Surrogate-model predictions

ML-estimated r2SCAN run on θ-Al2O3, mobile interstitial Si carrying total charge +2 finished: migration energy = 0.99 eV
ML-predicted r2SCAN run on SiC, interstitial Mo carrying total charge +2, 4H finished: kinetic barrier to long-range diffusion = 2.76 eV
ML-predicted r2SCAN run on monoclinic HfO2, interstitial As atom in the +5 charge state finished: long-range migration barrier = 2.86 eV
estimated r2SCAN run on ZnTe (space group F-43m), chromium migration by the interstitial mechanism, zinc-blende, charge +1 finished: migration barrier = 0.51 eV
estimated r2SCAN run on Ga2O3, Ta in interstitial configuration [+2], β-phase finished: migration energy = 1.22 eV
ML-predicted r2SCAN run on Ge, interstitial Ru atom [+4], diamond-cubic finished: migration barrier = 1.27 eV
ML-r2SCAN run on Cu (space group Fm-3m), substitutional Hf on the Cu sublattice diffusing with a Cu vacancy, fcc finished: long-range migration barrier = 0.86 eV
ML-r2SCAN run on C, Zr substituting C and migrating via a C vacancy in charge state 0, diamond-cubic finished: hopping barrier for long-range diffusion = 9.45 eV
ML-r2SCAN run on zircon, ZrSiO4, Br interstitial in charge state -1 finished: hopping barrier for long-range diffusion = 0.18 eV
ML-estimated r²SCAN run on La2O3 (space group P-3m1), vanadium migration by the interstitial mechanism, hexagonal, charge +3 finished: migration barrier = 1.62 eV
ML-r2SCAN run on Pt (space group Fm-3m), substitutional Au on the Pt sublattice diffusing with a Pt vacancy, fcc finished: long-range migration barrier = 1.43 eV
estimated HSE06 run on bixbyite Sc2O3, Cu interstitial, q = +1 finished: diffusion barrier = 0.8 eV
ML-predicted r2SCAN run on SnO2 (space group P42/mnm), interstitial As atoms carrying total charge +1, rutile finished: long-range migration barrier = 0.82 eV
surrogate r2SCAN run on Si, interstitial B in the +3 charge state, diamond-cubic finished: diffusion barrier = 0.83 eV
ML-estimated r2SCAN run on Y2O3 (space group Ia-3), As(Y) diffusing via V(Y), q = -1, bixbyite finished: migration energy = 2.82 eV
ML-predicted HSE06 run on zinc-blende BAs, Y_B-V_B pair, q = -1 finished: migration enthalpy = 4.02 eV
surrogate HSE06 run on zinc-blende InP, Nb interstitial in charge state +4 finished: rate-limiting migration barrier = 2.2 eV
ML-HSE06 run on WS2 (space group P63/mmc), Nb in interstitial configuration, q = +2, bulk 2H finished: diffusion barrier = 1.6 eV
ML-predicted r2SCAN run on zinc-blende GaP, diffusing Co interstitials [+1] finished: migration barrier = 0.67 eV
ML-r2SCAN run on Ta (space group Im-3m), sulfur hopping via vacancies, bcc, on Ta's site, paired with a vacancy of Ta finished: kinetic barrier to long-range diffusion = 1.18 eV
ML-estimated r2SCAN run on ZnO, interstitially diffusing Nb, q = +2, wurtzite finished: diffusion barrier = 0.94 eV
ML-estimated r2SCAN run on Ti (space group P63/mmc), N on Ti moving with a neighbouring V_Ti, hcp finished: migration energy = 1.49 eV
ML-estimated r2SCAN run on Si3N4, C on interstitial sites carrying total charge -2, β-phase finished: rate-limiting migration barrier = 1.05 eV
estimated r2SCAN run on ZrO2, S_O-V_O pair, q = -2, tetragonal finished: rate-limiting migration barrier = 3.11 eV